ML-r²SCAN+rVV10 with HSE06 band edges predicts that Pnma SrCaGe(101) on P-3m1 Ge2Sb2Te5(0001) has a ΔE_v (SrCaGe relative to Ge2Sb2Te5) of 0.06 eV.
ML-r²SCAN+rVV10 gives Ba3Nb2O8(01-15) with a MoP(10-11) overlayer (remark: this method failed a lab check) a work of separation of 1.29 J/m2.
ML-HSE06 with spin-orbit coupling where it matters, over all directions gives Hg2AsO3 in P-31m an electron effective mass m* of 0.29 m_e.
ML-HSE06 with spin–orbit coupling gives the Al0.0625Ga0.9375As0.1875Sb0.8125/In0.25Al0.75As0.1875Sb0.8125 interface (substrate: GaSb(001)) (remark: this method failed a lab check) a ΔE_v (Al0.0625Ga0.9375As0.1875Sb0.8125 relative to In0.25Al0.75As0.1875Sb0.8125) of 0.32 eV.
ML-r²SCAN with HSE06 band edges predicts that ZrGa2 on a 6H-SiC(000-1) substrate (remark: this method failed a lab check) has an n-type barrier height of 1.31 eV.
ML-r²SCAN+rVV10 predicts that amorphous Ni66Al34 oxide (remark: a learned potential made the glass) has an energy of formation of -2.21 eV atom⁻¹.
ML-r2SCAN meta-GGA gives Nb7B2 in P4/mbm a G of 74 GPa.
ML-r2SCAN meta-GGA predicts that Bi2Sr2O5 in Pmmn has a G of 22.8 GPa.